Estimates from a network trained on simulations (not simulated directly)

Task: estimate the ML-DFT (r2SCAN) result for GaCl2F (space group P63/m, no. 176).
Answer: estimated band-gap energy (incl. SOC) 4.45 eV

Task: estimate the ML-DFT (r2SCAN) result for Tb2Pt2In (space group P4/mbm, no. 127) (remark: 4f levels left out).
Answer: estimated band-gap energy (incl. SOC) 0.00 eV

Task: estimate the ML-hybrid DFT (HSE06) result for InGaYS4 (space group Imma, no. 74).
Answer: estimated band-gap energy (incl. SOC) 0.03 eV

Q: What does ML-DFT (r2SCAN) give for Ag2Ir5ZnB2 (space group P4/mbm, no. 127)?
A: The estimated band-gap energy (incl. SOC) is 0.00 eV.

Task: estimate the ML-hybrid DFT (HSE06) result for ZnSbAsO6 (space group P-31c, no. 163).
Answer: estimated band-gap energy (incl. SOC) 3.80 eV

Task: estimate the ML-DFT (r2SCAN) result for Ba2Mg6Al (space group C2/m).
Answer: estimated band-gap energy (incl. SOC) 0.00 eV

Q: What does ML-hybrid DFT (HSE06) give for Na10MnFe3Al6O20(OH)4 (space group P1, no. 1)?
A: The estimated band-gap energy (incl. SOC) is 2.94 eV.

Task: estimate the ML-DFT (r2SCAN) result for EuHfPd2Cl6F5 (space group Fm-3m).
Answer: estimated band-gap energy (incl. SOC) 0.01 eV